compound  space group  case  method  remark  result
interface of In0.0625Al0.3125Ga0.625Sb with In0.5Al0.5As0.5625Sb0.4375, (001) orientation, at the in-plane lattice constant of In0.6875Ga0.3125As  -  -  ML-HSE06 + SOC  this method failed a lab check  conduction-band offset (In0.5Al0.5As0.5625Sb0.4375 minus In0.0625Al0.3125Ga0.625Sb) -0.3 eV
orthorhombic LaGaO3 (100) on a cubic PbTiO3 (110) substrate  -  -  ML-r2SCAN+rVV10 with HSE06 band edges  -  valence-band offset (LaGaO3 minus PbTiO3) -0.9 eV
IrNiSr  Pmmm  neutral vacant Ni site, Ni-rich  ML-r2SCAN  -  formation enthalpy 0.9 eV
bcc niobium  -  dilute Zn impurity  ML-r2SCAN  -  solution enthalpy referenced to the pure solute element -0.1 eV
Cs2HgSiTe4  I-42m  -  ML-r2SCAN+rVV10  -  G-modulus 10 GPa
CuGa3La2(20-21) surface  P6/mmm  -  ML-r2SCAN  -  work function φ 3.3 eV
hexagonal TaB2 (10-11) on rhombohedral Ca2AsI (0001)  -  -  ML-r2SCAN+rVV10  this method failed a lab check  W_sep 0.3 J m⁻²
Br12Cl8Co3Pd5Zn2  P2/m  -  ML-r2SCAN+U  -  G-modulus 9 GPa
trigonal CaSb2O6 (10-12) on tetragonal Cu2ZnSnS4 (001), lattice match 2  -  -  ML-r2SCAN+rVV10  this method failed a lab check  W_sep 0.9 J m⁻²
Ti2Ga3 on c-BN(001)  -  -  ML-r2SCAN with HSE06 band edges  this method failed a lab check  Schottky barrier height for electrons 3.0 eV
cubic Mo (110) on cubic KZnF3 (110)  -  -  ML-r2SCAN+rVV10  this method failed a lab check  W_sep 1.3 J m⁻²
stack of two GaOCl monolayers  -  -  ML-r2SCAN+rVV10  this method failed a lab check  work of separation W_sep 0.21 J m⁻²
Al3CdSb3Te  Pmm2  -  ML-r2SCAN+rVV10  without LO-TO splitting  ω_max(Γ) 338 cm⁻¹
hexagonal ScAl3C3 (0001) on cubic Cu (110), lattice match 2  -  -  ML-r2SCAN+rVV10  this method failed a lab check  W_sep 2.6 J m⁻²
a-Bi0.46Ga0.27Pb0.27Ox  -  -  ML-r2SCAN with HSE06's shift  a learned potential made the glass; this method failed a lab check  estimated Tauc gap energy ET 3.1 eV
B3BaFGdMg3  P4/nmm  -  ML-r2SCAN  -  bulk modulus B 57 GPa
cubic Cu3VS4 (100) on a tetragonal Cu2ZnSnS4 (100) substrate, lattice match 2  -  -  ML-r2SCAN+rVV10 with HSE06 band edges  -  valence-band offset (Cu3VS4 minus Cu2ZnSnS4) 0.5 eV
P21/c NdS2(100) on C2/c BiVO4(010)  -  -  ML-r2SCAN+rVV10 with HSE06 band edges  4f levels left out  valence-band offset (NdS2 minus BiVO4) 2.1 eV
crystalline V3TaN4 on amorphous ZrO2 with 4.5 O/nm² between them  -  -  ML-r2SCAN  a learned potential made the glass  ideal work of separation with unrelaxed surfaces 3.9 J m⁻²
amorphous SiO2–HfO2 dielectric stack incorporating a layer of Ga–Tc–O with cation fractions of 50% Ga and 50% Tc  -  -  ML-r2SCAN  a learned potential made the glass; this method failed a lab check; the HfO2 is largely crystalline  ΔVT -0.06 V
Ag3KO24Ru2Se6  P-1  -  ML-r2SCAN  -  bulk modulus B 34 GPa
GaAs0.5Sb0.5/In0.25Al0.125Ga0.625As0.125Sb0.875 on InP(001)  -  -  ML-HSE06 + SOC  this method failed a lab check  valence-band offset (GaAs0.5Sb0.5 minus In0.25Al0.125Ga0.625As0.125Sb0.875) -0.4 eV
orthorhombic Bi2O2S (110) on orthorhombic GeSe (100)  -  -  ML-r2SCAN+rVV10  this method failed a lab check  W_sep 0.4 J m⁻²
Al5InSr5  P-6m2  -  ML-r2SCAN  -  formation energy per atom -0.3 eV atom⁻¹